According to an ML model of a dielectric-dependent hybrid+SOC, β-Al0.25In0.5Ga1.25O3/β-Al0.75In0.5Ga0.75O3 on β-Ga2O3(−201) (remark: this method failed a lab check) has an electron barrier from the first layer into the second of 0.24 eV. At the ML model of a dielectric-dependent hybrid+SOC level, the junction between β-Al1.5In0.25Ga0.25O3 and β-Al1.25In0.25Ga0.5O3, strained to β-Al0.5Ga1.5O3 (010) (remark: this method failed a lab check) shows an electron barrier from the first layer into the second of -0.24 eV. At the ML model of a dielectric-dependent hybrid+SOC level, β-Al0.25In0.25Ga1.5O3/β-Al0.5Ga1.5O3 on β-Al1.5In0.5O3(−201) (remark: this method failed a lab check) shows an electron barrier from the first layer into the second of 0.20 eV. At the ML model of a dielectric-dependent hybrid+SOC level, the junction between β-Al0.5In0.5GaO3 and β-Al0.75In0.25GaO3, strained to β-Al0.5In0.5GaO3 (010) (remark: this method failed a lab check) shows an electron barrier from the first layer into the second of 0.53 eV. At the ML model of a dielectric-dependent hybrid+SOC level, the junction between LaAl0.25Ga0.75O3 and K0.5Na0.5Ta0.75Nb0.25O3, strained to SrTiO3 (001) (remark: this method failed a lab check) shows an electron barrier from the first layer into the second of -2.25 eV. According to an ML model of a dielectric-dependent hybrid+SOC, the junction between AgNbO3 and BaSnO3, strained to K0.5Ag0.5Ta0.75Sb0.25O3 (001) (remark: this method failed a lab check) has an electron barrier from the first layer into the second of 0.14 eV. According to an ML model of a dielectric-dependent hybrid+SOC, LaScO3/Sr0.5Ca0.5TiO3 on NdScO3(001) (remark: this method failed a lab check) has an electron barrier from the first layer into the second of -2.50 eV. At the ML model of a dielectric-dependent hybrid+SOC level, LaGa0.5Sc0.5O3/PbZrO3 on BaSnO3(001) (remark: this method failed a lab check) shows an electron barrier from the first layer into the second of -1.97 eV.